LaPd4Si2 (Pnnm, No. 58), palladium–silicon anti-site defect pair, charge: 0
functional: ML-r2SCAN
energy required to interchange two atoms on nearby lattice sites: 1.51 eV

Hf2SnN (P6_3/mmc, No. 194), hafnium–tin anti-site defect pair, charge: 0
functional: ML-r2SCAN
energy required to interchange two atoms on nearby lattice sites: 4.04 eV

BaPd2P2 (I4/mmm, No. 139), palladium–barium anti-site defect pair, charge: 0
functional: ML-r2SCAN
energy required to interchange two atoms on nearby lattice sites: 4.29 eV

SrNb4CdO12 (P-4, No. 81), niobium–cadmium anti-site defect pair, charge: 0
functional: ML-r2SCAN
energy required to interchange two atoms on nearby lattice sites: 2.08 eV

Nb5Pt3 (P6_3/mcm, No. 193), platinum–niobium anti-site defect pair, charge: 0
functional: ML-r2SCAN
energy required to interchange two atoms on nearby lattice sites: 1.18 eV

BaMo2(PO4)3 (R-3c, No. 167), molybdenum–phosphorus anti-site defect pair, charge: 0
functional: ML-r2SCAN
energy required to interchange two atoms on nearby lattice sites: 2.31 eV

Ni6Ge5 (C2/m, No. 12), nickel–germanium anti-site defect pair, charge: 0
functional: ML-r2SCAN
energy required to interchange two atoms on nearby lattice sites: 1.59 eV

Ga2MnS4 (C2/m), Ga and Mn on each other's sites, charge: 0
functional: ML-r2SCAN
energy required to interchange two atoms on nearby lattice sites: 0.84 eV

Dy2(CN2)NBr (Cmmm), Dy and Br on each other's sites, charge: 0
functional: ML-r2SCAN
energy required to interchange two atoms on nearby lattice sites: 7.73 eV

C24H26N4 (Pc, No. 7), carbon–hydrogen anti-site defect pair, charge: 0
functional: ML-r2SCAN
energy required to interchange two atoms on nearby lattice sites: 0.79 eV

Mg2ZnS3 (Fdd2, No. 43), zinc–magnesium anti-site defect pair, charge: 0
functional: ML-r2SCAN
energy required to interchange two atoms on nearby lattice sites: -0.01 eV

Cs3Ga5C3N10 (P6_3mc, No. 186), carbon–nitrogen anti-site defect pair, charge: 0
functional: ML-r2SCAN
energy required to interchange two atoms on nearby lattice sites: 1.51 eV

Gd4Sc2O9 (P2_1/c, No. 14), scandium–gadolinium anti-site defect pair, charge: 0
functional: ML-r2SCAN
energy required to interchange two atoms on nearby lattice sites: 0.40 eV

RhOF (Pnma, No. 62), fluorine–oxygen anti-site defect pair, charge: 0
functional: ML-r2SCAN
energy required to interchange two atoms on nearby lattice sites: 1.59 eV

BiZr3N2 (P63/mmc), Bi and Zr on each other's sites, charge: 0
functional: ML-r2SCAN
energy required to interchange two atoms on nearby lattice sites: 4.04 eV

BaIn4CoO8 (Fd-3m), Co and In on each other's sites, charge: 0
functional: ML-r2SCAN
energy required to interchange two atoms on nearby lattice sites: 1.01 eV

HfGeF8 (Pmma, No. 51), fluorine–hafnium anti-site defect pair, charge: 0
functional: ML-r2SCAN+rVV10
energy required to interchange two atoms on nearby lattice sites: 7.85 eV

Ba2PdZn (R3m, No. 160), palladium–barium anti-site defect pair, charge: 0
functional: ML-r2SCAN
energy required to interchange two atoms on nearby lattice sites: 3.22 eV

Sc7Ge2Te2 (Imm2, No. 44), germanium–tellurium anti-site defect pair, charge: 0
functional: ML-r2SCAN
energy required to interchange two atoms on nearby lattice sites: 0.47 eV

BaRuO3 (I4/mcm), Ru and Ba on each other's sites, charge: 0
functional: ML-r2SCAN
energy required to interchange two atoms on nearby lattice sites: 6.39 eV

La3Ge2Si2 (Immm), Ge and La on each other's sites, charge: 0
functional: ML-r2SCAN
energy required to interchange two atoms on nearby lattice sites: 4.33 eV

Nb4In2Sb2P3 (P2/m, No. 10), phosphorus–niobium anti-site defect pair, charge: 0
functional: ML-r2SCAN
energy required to interchange two atoms on nearby lattice sites: 3.48 eV

Co5GaAg2O2 (P4/mbm, No. 127), silver–gallium anti-site defect pair, charge: 0
functional: ML-r2SCAN
energy required to interchange two atoms on nearby lattice sites: 0.44 eV

Li4CaP2 (R-3m, No. 166), calcium–lithium anti-site defect pair, charge: 0
functional: ML-r2SCAN+rVV10
energy required to interchange two atoms on nearby lattice sites: 1.72 eV

ZnNiGeO4 (Imma, No. 74), germanium–zinc anti-site defect pair, charge: 0
functional: ML-r2SCAN+U
energy required to interchange two atoms on nearby lattice sites: 1.05 eV

AuSn (P6_3/mmc, No. 194), gold–tin anti-site defect pair, charge: 0
functional: ML-r2SCAN
energy required to interchange two atoms on nearby lattice sites: 1.26 eV

HfTiAu2 (P4mm), Hf and Ti on each other's sites, charge: 0
functional: ML-r2SCAN
energy required to interchange two atoms on nearby lattice sites: 0.10 eV

U7GeBr14O16 (P-1, No. 2), bromine–uranium anti-site defect pair, charge: 0
functional: ML-r2SCAN
energy required to interchange two atoms on nearby lattice sites: 5.46 eV

FeTaO4 (C2/m, No. 12), iron–tantalum anti-site defect pair, charge: 0
functional: ML-r2SCAN+U
energy required to interchange two atoms on nearby lattice sites: 1.52 eV

C7H7IO2 (P2_1, No. 4), oxygen–iodine anti-site defect pair, charge: 0
functional: ML-r2SCAN
energy required to interchange two atoms on nearby lattice sites: 1.69 eV

InS (Fm-3m, No. 225), indium–sulfur anti-site defect pair, charge: 0
functional: ML-r2SCAN+rVV10
energy required to interchange two atoms on nearby lattice sites: 2.23 eV

Pd2Cd3 (P2/m, No. 10), cadmium–palladium anti-site defect pair, charge: 0
functional: ML-r2SCAN+rVV10
energy required to interchange two atoms on nearby lattice sites: 0.55 eV